# A fitted model's guesses (not simulated directly)

Q: What does ML-r²SCAN give for rhombohedral Fe₃Si₂ (space group No. 166)?
A: The elastic constant (C44) is 75.8 GPa.

Q: What does ML-r²SCAN give for tetragonal Zr₃CuIn₂ (space group No. 123)?
A: The reflectance (550 nm) is 45.8 %.

Task: estimate the ML-r²SCAN result for monoclinic SrNiGe (space group No. 12).
Answer: elastic constant (C33) 72 GPa

Task: estimate the ML-r²SCAN+U result for cubic Li₄MoBr₆F (space group No. 216).
Answer: largest spin moment within a sphere 2.22 μB

Task: estimate the ML-r²SCAN result for rhombohedral Ba₄Pt₃ (space group No. 167).
Answer: interband ε2 (0.75 eV) 24.4

Task: estimate the ML-r²SCAN result for monoclinic Sc₄Cu₂In₃ (space group No. 12).
Answer: plasmonic quality −ε1/ε2 at 633 nm 0.06

Task: estimate the ML-r²SCAN+rVV10 with HSE06 band edges result for P-3m1 SiTe2(0001) on Im-3 CoSb3(110) (remark: this method failed a lab check).
Answer: hole barrier 0.07 eV

Task: estimate the ML-r²SCAN result for PbCl2-type EuF₂ (300 K).
Answer: median free path (heat carriers) 9.3 nm

Task: estimate the ML-r²SCAN+rVV10 and r²SCAN result for rhombohedral CdIn₄P₄Te (space group No. 160).
Answer: largest clamped film e31f 0.082 C/m²

Task: estimate the ML-r²SCAN result for rhombohedral LuAu₃F₁₂ (space group No. 167).
Answer: longitudinal sound speed 2.88 km/s

Q: What does ML-r²SCAN+rVV10 and r²SCAN give for rhombohedral CdIn₄P₄Se (space group No. 160)?
A: The largest longitudinal g is 11 mV m/N.

Task: estimate the ML-r²SCAN result for Sc16Sn4B2Te4Br3Cl3 (space group Amm2).
Answer: predicted band gap with spin-orbit coupling 0.00 eV

Q: What does ML-r²SCAN give for orthorhombic Sc₂HgAs (space group No. 38)?
A: The volume is 21.0 Å³ per atom.

Task: estimate the ML-r²SCAN result for monoclinic Hf₃Ti₆Nb₂V₃B₂₄ (space group No. 11).
Answer: cohesive energy 6.86 eV/atom

Q: What does ML-r²SCAN give for monoclinic Ca₂PdPb₃ (space group No. 8)?
A: The elastic constant (C66) is 17.1 GPa.

Q: What does ML-r²SCAN give for monoclinic NiPt₃Si₄ (space group No. 6)?
A: The mean interband ε2 from 800 to 2500 nm is 17.3.

Task: estimate the ML-r²SCAN+rVV10 result for C21H23PO5S (space group P1).
Answer: electron density of states mass 8.1 m_e

Task: estimate the ML-r²SCAN+rVV10 shifted to the HSE06 gap result for tetragonal LiAgIn₂Se₄ (space group No. 82).
Answer: refractive index at 589 nm 2.79

Task: estimate the ML-HSE result for a substitutional lead impurity at the bismuth site in rhombohedral Bi₂Te₂O (space group No. 166) (remark: further charges may be stable).
Answer: transition level below conduction band (0/-1) 0.80 eV

Task: estimate the ML-r²SCAN result for ZnF2 (space group Pa-3).
Answer: vibrational free energy (298 K) 14 meV/atom

Q: What does ML-r²SCAN give for CrNiSi12 (space group Amm2)?
A: The rms Fermi velocity is 4.19 ×10⁵ m/s.

Q: What does ML-r²SCAN give for orthorhombic Ba₈Co₃Ge₃₈Au₄ (space group No. 38)?
A: The reflectance (650 nm) is 52.2 %.

Task: estimate the ML-r²SCAN with HSE06 band edges result for a Ni₂In/O-terminated diamond(100) stack (remark: this method failed a lab check).
Answer: hole barrier 2.03 eV

Task: estimate the ML-r²SCAN result for tetragonal CaMg₃(GeO₃)₄ (space group No. 122).
Answer: largest shear d 5.4 pC/N

Q: What does ML-r²SCAN, against HSE06's band edges give for hydrogen in an interstitial position in orthorhombic Cd₂PdO₄ (space group No. 33)?
A: The defect's deepest level, from the nearer band edge is 0.394 eV.

Task: estimate the ML-r²SCAN+rVV10 shifted to the HSE06 gap result for monoclinic Tl₃SbCl₆ (space group No. 14).
Answer: refractive index at long wavelengths 2.17

Task: estimate the ML-HSE06 + SOC result for the Hg₀.₂₅Zn₀.₅₆₂₅Cd₀.₁₈₇₅S₀.₅₆₂₅Se₀.₂₅Te₀.₁₈₇₅–In₀.₃₇₅Al₀.₆₂₅P heterointerface on a (001) In₀.₁₂₅Al₀.₈₁₂₅Ga₀.₀₆₂₅As₀.₀₆₂₅P₀.₉₃₇₅ substrate.
Answer: predicted second layer's gap 2.10 eV

Task: estimate the ML-r²SCAN+U+rVV10 shifted to the HSE06 gap result for tetragonal Fr₂TiBr₂F₄ (space group No. 139).
Answer: birefringence at long wavelengths 0.166

Q: What does ML-r²SCAN give for monoclinic Sr₄SiN₄ (space group No. 14)?
A: The mean longitudinal polar phonon is 48.4 meV.

Task: estimate the ML-r²SCAN result for a neutral missing oxygen atom in trigonal BaCdO₂ (space group No. 152) (μ_O at the O-rich limit).
Answer: change of net moment 0.00 μB

Task: estimate the ML-r²SCAN with HSE06's shift result for a-BCNH (atomic ratio B:C:N:H = 22:21:35:22, 3.049 g/cc) (remark: a learned potential made the glass; this method failed a lab check).
Answer: refractive index at 633 nm 2.228

Task: estimate the ML-r²SCAN+U result for monoclinic Be₂Mn₃O₈ (space group No. 12).
Answer: vibrational free energy (600 K) 21 meV/atom